formula, theory, remark, result
"Al0.1875Ga0.8125As/Al0.375Ga0.625As interface, pseudomorphic on GaAs(001)", ML-HSE06+SOC, this method failed a lab check, ΔEc (Al0.375Ga0.625As relative to Al0.1875Ga0.8125As) 0.2 eV
In0.25Ga0.75As/In0.0625Al0.125Ga0.8125As on GaAs(110), ML-HSE06+SOC, this method failed a lab check, ΔEc (In0.0625Al0.125Ga0.8125As relative to In0.25Ga0.75As) 0.2 eV
"AlN/Al0.3125Ga0.6875Sb interface, pseudomorphic on In0.125Ga0.875N(0001)", ML-HSE06+SOC, this method failed a lab check, ΔEc (Al0.3125Ga0.6875Sb relative to AlN) -0.9 eV
"GaAs0.875Sb0.125/Si0.625Ge0.34375Sn0.03125 interface, pseudomorphic on In0.3125Al0.25Ga0.4375As(110)", ML-HSE06+SOC, this method failed a lab check, ΔEc (Si0.625Ge0.34375Sn0.03125 relative to GaAs0.875Sb0.125) -0.1 eV
"AlAs0.5625Sb0.4375/GaAs interface, pseudomorphic on GaAs(110)", ML-HSE06+SOC, this method failed a lab check, ΔEc (GaAs relative to AlAs0.5625Sb0.4375) 0.2 eV
Cd0.0625Mg0.9375S0.5625Se0.125Te0.3125/In0.0625Al0.5Ga0.4375As0.6875Sb0.3125 on In0.625Al0.375As(001), ML-HSE06+SOC, this method failed a lab check, ΔEc (In0.0625Al0.5Ga0.4375As0.6875Sb0.3125 relative to Cd0.0625Mg0.9375S0.5625Se0.125Te0.3125) -0.2 eV
"ZnTe/AlP0.5625Sb0.4375 interface, pseudomorphic on ZnSe0.25Te0.75(001)", ML-HSE06+SOC, this method failed a lab check, ΔEc (AlP0.5625Sb0.4375 relative to ZnTe) -0.7 eV
"In0.4375Al0.5625As/GaAs0.9375Sb0.0625 interface, pseudomorphic on GaP(110)", ML-HSE06+SOC, this method failed a lab check, ΔEc (GaAs0.9375Sb0.0625 relative to In0.4375Al0.5625As) 0.3 eV
"In0.4375Ga0.5625As0.1875P0.8125/In0.9375Al0.0625As0.5P0.5 interface, pseudomorphic on GaSb(001)", ML-HSE06+SOC, this method failed a lab check, ΔEc (In0.9375Al0.0625As0.5P0.5 relative to In0.4375Ga0.5625As0.1875P0.8125) -0.1 eV
"Zn0.25Cd0.75S/Al0.5Ga0.5As interface, pseudomorphic on Ge(110)", ML-HSE06+SOC, this method failed a lab check, ΔEc (Al0.5Ga0.5As relative to Zn0.25Cd0.75S) 0.9 eV
In0.1875Ga0.8125N/In0.375Al0.625N on GaN(10−10), ML-HSE06+SOC, this method failed a lab check, ΔEc (In0.375Al0.625N relative to In0.1875Ga0.8125N) 0.1 eV
"Al0.25Ga0.75As/AlP0.5625Sb0.4375 interface, pseudomorphic on In0.36Ga0.64As(001)", ML-HSE06+SOC, this method failed a lab check, ΔEc (AlP0.5625Sb0.4375 relative to Al0.25Ga0.75As) 0.0 eV
GaAs/Si0.34375Ge0.65625 on Ge(110), ML-HSE06+SOC, this method failed a lab check, ΔEc (Si0.34375Ge0.65625 relative to GaAs) -0.1 eV
Al0.25Ga0.75As0.625P0.375/Si0.09375Ge0.90625 on Si0.5Ge0.5(110), ML-HSE06+SOC, this method failed a lab check, ΔEc (Si0.09375Ge0.90625 relative to Al0.25Ga0.75As0.625P0.375) -0.3 eV
"GaAs0.25Sb0.75/Hg0.25Mg0.75S interface, pseudomorphic on In0.25Al0.75Sb(001)", ML-HSE06+SOC, this method failed a lab check, ΔEc (Hg0.25Mg0.75S relative to GaAs0.25Sb0.75) 0.1 eV
"In0.1875Ga0.8125N/GaN interface, pseudomorphic on Al0.5Ga0.5N(0001)", ML-HSE06+SOC, this method failed a lab check, ΔEc (GaN relative to In0.1875Ga0.8125N) 0.6 eV